Surrogate-model predictions

ML-predicted r²SCAN+rVV10 run on CoSi2(111) on a SnSe2(0001) substrate (remark: this method failed a lab check: work of separation) finished: work of separation (WoS) = 1.3 J/m^2
ML-predicted r²SCAN+rVV10 run on I4/m Nb5Se4(110) on I41/amd Sn(110) finished: work of separation (WoS) = 0.88 J/m^2
ML-predicted r²SCAN+rVV10 run on Ti2C(111) on a bcc W(110) substrate finished: work of separation (WoS) = 5.9 J/m^2
ML-predicted r²SCAN+rVV10 run on Co2FeSi(111) on a LaNbO4(110) substrate (remark: this method failed a lab check: work of separation) finished: work of separation (WoS) = 1.35 J/m^2
ML-predicted r²SCAN+rVV10 run on Nb2B3(010) on a WN(10-10) substrate finished: work of separation (WoS) = 3.57 J/m^2
ML-predicted r²SCAN+rVV10 run on SrSn2As2(0001) on a CeO2(111) substrate (remark: this method failed a lab check: work of separation) finished: work of separation (WoS) = 0.46 J/m^2
ML-predicted r²SCAN+rVV10 run on Cu3Sn(001) on a LaPt2(100) substrate finished: work of separation (WoS) = 2.45 J/m^2
ML-predicted r²SCAN+rVV10 run on ScN(100) on a ScAuSn(100) substrate finished: work of separation (WoS) = 0.98 J/m^2